Rough figures, taken from calculations and perturbed at random.

Entry for F on O's site next to Y on Zr's site in HfZrO4 (Pc, an ordered alloy): approximate DFT-HSE06 (-2/0) defect level below the bottom of the conduction band = 0.27 eV.
The short answer is that the approximate DFT-HSE06 (0/+1) defect level below the bottom of the conduction band for the (F_S–O_S) defect complex in 2H-MoS₂ (P6₃/mmc) is about 1.03 eV.
We report the approximate DFT-HSE06 (+1/+2) defect level below the bottom of the conduction band for the (Nb_Zr–Oᵢ) defect complex in monoclinic ZrO₂ (P2₁/c) (remark: Nb_Zr–O_i(+1) is lower with its parts further apart) as 4.54 eV.
Next is the (Mg_B–Hᵢ) defect complex in BN (F4̄3m), where approximate DFT-HSE06 puts the (-2/0) defect level below the bottom of the conduction band at 1.27 eV.
The table lists the approximate DFT-HSE06 (-2/-1) defect level below the bottom of the conduction band for the (Sn_Ga–V_In) defect complex in InGaZnO₄ (P2/m, ordered mixed crystal) (remark: Sn_Ga–v_In(-1) can rearrange into a lower defect; Sn_Ga–v_In(-2) can rearrange into a lower defect; Sn_Ga–v_In can rearrange into a lower defect) as 1.79 eV.
Estimated (0/+1) defect level below the bottom of the conduction band for the (V_Si–Oᵢ) defect complex in zinc-blende Si₀.₅Ge₀.₅ (ordered mixed crystal) (remark: v_Si–O_i(0) can rearrange into a lower defect; at or just beyond a band edge in HSE06) (approximate DFT-HSE06): 0.8 eV.
For a system consisting of the (Ga_Al–Hf_Al) defect complex in AlN, the approximate DFT-HSE06 (0/+1) defect level below the bottom of the conduction band is 0.9 eV.
Based on approximate DFT-HSE06, the (+3/+4) defect level below the bottom of the conduction band for C on O's site next to Zr on Hf's site in monoclinic HfO2 (P21/c) is estimated at about 3.16 eV.
The (-1/0) defect level below the bottom of the conduction band for the point defect V_O in sinoite (Si₂N₂O), according to approximate DFT-HSE06, is 1.3 eV.
We consider the (O_F–V_Ca) defect complex in cubic CaF₂ (remark: O_F–v_Ca(+1) can rearrange into a lower defect; the host may rearrange around O_F–v_Ca(+1); O_F–v_Ca can rearrange into a lower defect), for which the approximate DFT-HSE06 (+1/+2) defect level below the bottom of the conduction band is about 8.2 eV.
With the approximate DFT-HSE06 functional, the (+1/+3) defect level below the bottom of the conduction band for the (S_C–Hᵢ) defect complex in 4H-SiC (remark: S_C–H_i(+3) is lower with its parts further apart) works out to 2.89 eV.
The table lists the approximate DFT-HSE06 (-3/-1) defect level below the bottom of the conduction band for the (Ta_Hf–Y_Hf) defect complex in polar orthorhombic HfO₂ (Pca2₁) (remark: some electrons of Ta_Hf–Y_Hf(-3) may be the host's own) as 0.74 eV.
